Calculated results with some random noise added

approximate HSE06 run on diamond cubic Si [Fd-3m], carbon atom occupying a silicon site next to nitrogen substituting for silicon finished: complex binding energy, C_Si(0) + N_Si(0) → C_Si–N_Si(0) = 0.32 eV
approximate HSE06 run on 4H-SiC, B_C-Ga_Si pair finished: binding energy (positive if they attract) (B_C(0) + Ga_Si(0) → B_C–Ga_Si(0)) = 1.87 eV
approximate HSE06 run on cubic BN, O on N's site next to O on N's site finished: reaction energy gain for O_N(-1) + O_N(+1) → O_N–O_N(0) = 2.47 eV
approximate HSE06 run on ferroelectric orthorhombic HfO2, Sc on Hf's site next to Sc on Hf's site finished: binding energy for E_F pinned at mid-gap = 0.31 eV
approximate HSE06 run on rhombohedral LaAlO3 [R-3c], N at an O site paired with a missing O atom (remark: N_O–v_O(+5) may not be converged) finished: pair binding energy at total charge +5 = -0.3 eV
approximate HSE06 run on wurtzite ZnO [P63mc], nearest-neighbor pair of a Sn atom occupying a Zn site and Al replacing a Zn atom finished: neutral-state association energy = -0.16 eV
approximate HSE06 run on α-quartz SiO2, nearest-neighbour configuration of substitutional Ge on the Si site and the F-on-O substitution finished: complex binding energy, F_O(-1) + Ge_Si(0) → F_O–Ge_Si(-1) = 1.75 eV
approximate HSE06 run on zinc-blende SiGe [F-43m], Sb_Si substitutional defect in the first coordination shell of one H atom in an interstitial position, an ordered alloy (remark: Sb_Si–H_i(0) can rearrange into a lower defect; Sb_Si–H_i can rearrange into a lower defect) finished: binding energy for Sb_Si(+1) + H_i(-1) → Sb_Si–H_i(0) = 0.01 eV
approximate HSE06 run on zircon, ZrSiO4, N on O's site next to P on Si's site finished: complex binding energy for total charge -2 = -0.02 eV
approximate HSE06 run on wurtzite AlN, 1NN complex of one C atom in place of a host N atom with Ti on the Al sublattice finished: complex binding energy for total charge +1 = -0.34 eV
approximate HSE06 run on InGaZnO4 [P2/m], 1NN complex of a vacant In site with an empty O lattice site, an ordered alloy (remark: the host may rearrange around v_In(0)) finished: binding energy (positive if they attract) (between neutral defects) = 3.88 eV
approximate HSE06 run on monoclinic ZrO2, complex of Sr occupying one Zr site and Ge on the Zr sublattice at nearest-neighbour separation (remark: the host may rearrange around Ge_Zr–Sr_Zr(0); the host may rearrange around Sr_Zr(0)) finished: binding energy, neutral complex from neutral partners = 1.42 eV